Machine-learning estimates, not calculations

Crystal & Method & Work of interfacial separation [J/m²] \\
\hline
film of cubic CdSe(100) on orthorhombic Sr$_3$As$_4$(110) & surrogate r2SCAN+rVV10 & 0.82 \\
film of B2 PrMg(110) on orthorhombic Ru$_5$Si$_3$(110) & surrogate r2SCAN+rVV10 & 3.67 \\